Surrogate-model predictions for real and hypothetical materials (not calculations)

When amorphous Zn40Sn34As20In6 oxide is calculated with ML-r²SCAN+rVV10 (remark: a learned potential made the glass), the formation energy is -1.7 eV per atom.
When a-Ni0.85B0.15 is calculated with ML-r2SCAN (remark: a learned potential made the glass), the formation energy is 0.0 eV per atom.
We ran ML-r²SCAN+rVV10 on amorphous Al55S45 (remark: a learned potential made the glass) and found that its formation energy is -0.9 eV per atom.
When amorphous Ta63Lu37 oxide is calculated with ML-r²SCAN+rVV10 (remark: a learned potential made the glass), the formation energy is -3.3 eV per atom.
When glassy Te0.45Si0.25Ge0.17Sb0.13 is calculated with ML-r²SCAN+rVV10 (remark: a learned potential made the glass), the formation energy is 0.1 eV per atom.
We ran ML-r²SCAN+rVV10 on glassy Zn0.55Ga0.27Sn0.1B0.08O1.28 (remark: a learned potential made the glass) and found that its formation energy is -1.8 eV per atom.
When glassy Sn0.74Zr0.11W0.1Zn0.05O2.05 is calculated with ML-r²SCAN+rVV10 (remark: a learned potential made the glass), the formation energy is -2.0 eV per atom.
When glassy Si0.61B0.22La0.13Zn0.04O1.78 is calculated with ML-r²SCAN+rVV10 (remark: a learned potential made the glass), the formation energy is -2.9 eV per atom.